Q: What does ML-r2SCAN+rVV10 give for a-In$_{18.2}$Al$_{16.1}$Zn$_7$O$_{58.6}$ (remark: a learned potential made the glass)?
A: The elastic modulus (E) is 115 GPa.

Task: estimate the ML-DFT (r2SCAN) result for cobalt-hafnium-zirconium-phosphorus amorphous alloy (47 at.% Co, 17 at.% Hf, 16 at.% Zr and 20 at.% P) (remark: a learned potential made the glass; the modulus is about 15% above a fully relaxed glass's).
Answer: elastic modulus (E) 150 GPa

Task: estimate the ML-DFT (r2SCAN) result for amorphous Ti47Ni39Al14 (remark: a learned potential made the glass; the modulus is about 15% above a fully relaxed glass's).
Answer: elastic modulus (E) 115 GPa

Task: estimate the ML-r2SCAN+rVV10 result for a-AgSe$_4$ (remark: a learned potential made the glass).
Answer: elastic modulus (E) 22.5 GPa

Q: What does ML-r2SCAN+rVV10 give for a-Ba$_{29.5}$Zr$_{6.3}$Nb$_{6.3}$O$_{57.9}$ (remark: a learned potential made the glass)?
A: The elastic modulus (E) is 47.2 GPa.

Q: What does ML-r2SCAN+rVV10 give for a-Sc$_{15.9}$Al$_{11.6}$Hf$_{9.5}$Sr$_6$O$_{38.1}$N$_{18.8}$ (remark: a learned potential made the glass)?
A: The elastic modulus (E) is 127 GPa.

Q: What does ML-r2SCAN+rVV10 give for amorphous Hf62Ti24Pb14 oxide (remark: a learned potential made the glass)?
A: The elastic modulus (E) is 116 GPa.

Q: What does ML-DFT (r2SCAN) give for amorphous iron-germanium-boron (45 at.% Fe, 20 at.% Ge and 35 at.% B) (remark: a learned potential made the glass; the modulus is about 15% above a fully relaxed glass's)?
A: The elastic modulus (E) is 154 GPa.

Q: What does ML-r2SCAN+rVV10 give for a-Si$_{27.3}$La$_4$W$_2$O$_{66.7}$ (remark: a learned potential made the glass)?
A: The elastic modulus (E) is 60 GPa.

Task: estimate the ML-r2SCAN+rVV10 result for a-P$_{17.6}$Ba$_{12.4}$Si$_{4.5}$O$_{65.5}$ (remark: a learned potential made the glass).
Answer: elastic modulus (E) 41.6 GPa

Q: What does ML-DFT (r2SCAN) give for amorphous tantalum-boron-phosphorus (25 at.% Ta, 68 at.% B and 7 at.% P) (remark: a learned potential made the glass; the modulus is about 15% above a fully relaxed glass's)?
A: The elastic modulus (E) is 257 GPa.

Q: What does ML-r2SCAN+rVV10 give for a-Sr$_{28.8}$Y$_{20.9}$O$_{30.7}$N$_{19.6}$ (remark: a learned potential made the glass)?
A: The elastic modulus (E) is 61 GPa.

Q: What does ML-DFT (r2SCAN) give for cobalt-hafnium amorphous alloy (93 at.% Co and 7 at.% Hf) (remark: a learned potential made the glass; the modulus is about 15% above a fully relaxed glass's)?
A: The elastic modulus (E) is 157 GPa.

Q: What does ML-r2SCAN+rVV10 give for a-Al$_{17}$Hf$_{15.9}$Zr$_{3.3}$O$_{63.8}$ (remark: a learned potential made the glass)?
A: The elastic modulus (E) is 153 GPa.

Task: estimate the ML-r2SCAN+rVV10 result for a-Si$_{23.1}$Y$_{7.9}$La$_5$O$_{60.8}$N$_{3.2}$ (remark: a learned potential made the glass).
Answer: elastic modulus (E) 84 GPa

Q: What does ML-DFT (r2SCAN) give for amorphous Co79Fe6Si8B7 (remark: a learned potential made the glass; the modulus is about 15% above a fully relaxed glass's)?
A: The elastic modulus (E) is 162 GPa.

Q: What does ML-DFT (r2SCAN) give for iron-lanthanum-cobalt-boron amorphous alloy (71 at.% Fe, 11 at.% La, 5 at.% Co and 13 at.% B) (remark: a learned potential made the glass; the modulus is about 15% above a fully relaxed glass's)?
A: The elastic modulus (E) is 102 GPa.

Q: What does ML-r2SCAN+rVV10 give for a-Zn$_{16.3}$Ge$_{11.6}$Si$_{5.8}$Hf$_5$O$_{61.2}$ (remark: a learned potential made the glass)?
A: The elastic modulus (E) is 87 GPa.

Task: estimate the ML-r2SCAN+rVV10 result for amorphous Zn68Se14Ga14Sn4 oxide (remark: a learned potential made the glass).
Answer: elastic modulus (E) 87 GPa

Q: What does ML-r2SCAN+rVV10 give for amorphous Hf43Si31Y13Nb13 oxide (remark: a learned potential made the glass)?
A: The elastic modulus (E) is 102 GPa.

Q: What does ML-r2SCAN+rVV10 give for amorphous Pb69Zr31 oxide (remark: a learned potential made the glass)?
A: The elastic modulus (E) is 42.4 GPa.

Task: estimate the ML-r2SCAN+rVV10 result for amorphous Hf62Sc27Si11 oxide (remark: a learned potential made the glass).
Answer: elastic modulus (E) 137 GPa

Q: What does ML-r2SCAN+rVV10 give for amorphous hafnium-carbon (24 at.% Hf and 76 at.% C, density 2.855 g/cm³) (remark: a learned potential made the glass)?
A: The elastic modulus (E) is 375 GPa.

Q: What does ML-r2SCAN+rVV10 give for amorphous Ba47Hf30Ta23 oxide (remark: a learned potential made the glass)?
A: The elastic modulus (E) is 62 GPa.